Surrogate-model predictions

With surrogate r2SCAN, we obtain for the F–vacancy pair moving on the Te sublattice in ZnTe (charge state +1) a migration barrier of 1.96 eV.
Calculations on Ga interstitial migration in wurtzite BeO (charge state +3) with surrogate HSE06 yield a migration barrier of 1.43 eV.